Every entry in this file is a machine-learned estimate of what the listed functional would return, not a calculated or measured result. Some random noise has been added.

The interstitial trapping energy that ML-HSE06 assigns to α-Ge containing the H_i defect attached to a dopant-vacancy complex of composition Se2V (remark: all defects neutral) is 1.95 eV.
Our ML-HSE06 estimate of the binding energy of the complex for neutral defects (positive if bound) for a nitrogen dopant on an oxygen site adjacent to a beryllium dopant on a cerium site in ceria (CeO$_2$) is about 0.34 eV.
Result for substitutional Ga where PdGa5 meets silicon (100) (remark: an idealized interface), ML-r2SCAN level, dopant segregation energy (best interface site relative to the semiconductor interior, negative if the interface is preferred): -0.71 eV.
Evaluating the pair binding energy for neutral defects (energy cost of separating the pair) for Mg on Ge's site next to interstitial F in zinc-blende SiGe (F-43m, an ordered alloy) with ML-HSE06 gives 1.98 eV.
Note on nickel incorporated on the silicon sublattice adjacent to sulfur in an interstitial position in zinc blende Si<sub>0.5</sub>Ge<sub>0.5</sub> (F-43m, long-range-ordered alloy): binding energy E<sub>b</sub> for neutral pair from neutral constituents (energy cost of separating the pair) with ML-HSE06 is 1.3 eV.
The ML-HSE06 functional places the E_b (positive if bound) for neutral pair from neutral constituents for a Cu–Nb defect pair (Cuᵢ–Nb(Ge)) in diamond-cubic Ge (Fd3̄m) at 2.13 eV.
In the ML-HSE06 description of silicon-I containing one Mn atom in an interstitial position attached to the C3V complex, the capture energy (drop in energy on adding one neutral interstitial to the neutral cluster) is 2.7 eV.
Evaluating the binding energy (positive if they attract) (between neutral defects) for a La–C defect pair (La<sub>Si</sub>–C<sub>i</sub>) in silicon-I with ML-HSE06 gives 1.7 eV.
Within the ML-HSE06 approximation, the E_bind for neutral pair from neutral constituents (energy released on pairing) for the complex formed by a single vacancy and substitutional vanadium in Si takes the value about 2.8 eV.
This section concerns nickel (001) in contact with niobium pentoxide (110) across an interface containing 4.1e14 atoms/cm² of H (remark: not checked against measurements), whose relaxed separation work in ML-r2SCAN is 1.11 J/m^2.
For H on O's site next to In on Ce's site in ceria (CeO2) (Fm-3m), the ML-HSE06 binding energy for neutral pair from neutral constituents (isolated defects minus complex) is 0.51 eV.
For the segregation energy for W at an interstitial site sitting between the titanium disilicide film and the germanium (110) surface (remark: an idealized interface), the ML-r2SCAN value is -3.4 eV.
In this work, the binding energy of the complex for neutral pair from neutral constituents (energy released on pairing) for the Zr-Ag pair (Zr(i)–Ag(Si)) in zinc blende SiGe (F-43m, alloy with ordered site occupancy) at the ML-HSE06 level is about 2.2 eV.
When the titanium nitride (001)/zinc metatitanate (10-14) junction incorporating 4.4e14 atoms/cm² of N (remark: not checked against measurements) is treated with ML-r2SCAN, the interfacial work of separation (both surfaces relaxed, impurity retained by the one that binds it more strongly) is about 0.9 J/m^2.
For interstitial Ni next to interstitial Pt in diamond-cubic Ge (Fd-3m), ML-HSE06 gives the association energy (> 0 is attractive) for neutral defects as 0.80 eV.
Estimated dopant segregation energy for the gold/silicon (110) interface with Sn on the Si sublattice (remark: an idealized interface) (ML-r2SCAN): -0.3 eV.
Property: work of separation (relaxed, with the impurity staying on whichever surface gives the lower energy); system: palladium (001) deposited over 4.6 atoms of N per square nanometre on Sr-terminated strontium stannate (010) (remark: this method failed a lab check: a work of adhesion's change between two substrates); ML-r²SCAN+rVV10 value: about 1.11 J/m^2.
For B-terminated ditungsten boride (001) covered first with an amount of O equivalent to 1.33 ML and then with calcium (111) (remark: this method has passed no lab check, and failed one on pairs that react), the relaxed film-substrate work of separation expected from ML-r²SCAN+rVV10 is about 0.3 J/m^2.
